Task: estimate the ML-r²SCAN result for MgMoN2 [P-6m2].
Answer: B_0 266 GPa

Task: estimate the ML-r2SCAN+rVV10 result for Hg₂ReF₆ (mercury rhenium fluoride) [P3̄1m].
Answer: B_0 28.8 GPa

Task: estimate the ML-r²SCAN result for Ca₆Zn₃Ga₉Sn₃Ir₈ [R3m].
Answer: B_0 102 GPa

Q: What does ML-r²SCAN give for RbCaPbF7 [Cmcm]?
A: The B_0 is 45.2 GPa.

Q: What does ML-r²SCAN give for Y₂NiGe₂ (yttrium nickel germanide) [C2/m]?
A: The B_0 is 97 GPa.

Q: What does ML-r²SCAN give for KZr₂NBi₂ [P3̄m1]?
A: The B_0 is 48.5 GPa.

Task: estimate the ML-r²SCAN result for BaSr(SO₄)₂ [C2].
Answer: B_0 51.6 GPa

Task: estimate the ML-r²SCAN result for the Rb-Au-Y compound Rb₂Au₅Y₃ [C2/m].
Answer: B_0 35.3 GPa

Task: estimate the ML-r²SCAN result for the Ca-Zn-Al compound Ca₃Zn₂Al₇ [R3̄m].
Answer: B_0 65 GPa

Task: estimate the ML-r²SCAN result for Y8RuAu2 [C2/m].
Answer: B_0 61 GPa

Q: What does ML-r²SCAN give for Zn₂GaV₃O₁₁ (zinc gallium vanadium oxide) [P1̄]?
A: The B_0 is 118 GPa.

Task: estimate the ML-GGA-PBEsol result for the Mo-Rh-Ga-Al compound Mo₆Rh₂Ga₇Al₂ [P3̄m1].
Answer: B_0 189 GPa

Q: What does ML-r²SCAN give for SrWMnP₂ (strontium tungsten manganese phosphide) [I4̄m2]?
A: The B_0 is 73 GPa.

Task: estimate the ML-r²SCAN result for CuInTeS [I2₁2₁2₁].
Answer: B_0 59 GPa

Task: estimate the ML-r²SCAN result for the Ti-Rh-Zn compound Ti₆RhZn₅ [Immm].
Answer: B_0 131 GPa

Q: What does ML-r²SCAN give for La₁₁CoGe₂ (lanthanum cobalt germanide) [Pm]?
A: The B_0 is 31.7 GPa.

Q: What does ML-r²SCAN give for GdAgP4O12 [P21/c]?
A: The B_0 is 58 GPa.

Q: What does ML-r²SCAN give for BaPd₂SnGe (barium palladium tin germanide) [P4/nmm]?
A: The B_0 is 78 GPa.

Task: estimate the ML-r2SCAN+rVV10 result for Mg₄Se₃S [R3m].
Answer: B_0 53 GPa

Task: estimate the ML-r2SCAN+rVV10 result for NaSn₂Te₃ (sodium tin telluride) [Pnma].
Answer: B_0 29.1 GPa

Task: estimate the ML-r²SCAN result for Co₃ScSi₄ (cobalt scandium silicide) [P2₁].
Answer: B_0 185 GPa

Task: estimate the ML-r²SCAN result for ZnPtAsO₆ [P3̄1c].
Answer: B_0 165 GPa

Q: What does ML-r²SCAN give for BaPd₄AlSi₂ (barium palladium aluminum silicide) [Pm3̄m]?
A: The B_0 is 99 GPa.

Task: estimate the ML-r²SCAN result for Ta₆MnRe₄C (tantalum manganese rhenium carbide) [P4₁32].
Answer: B_0 272 GPa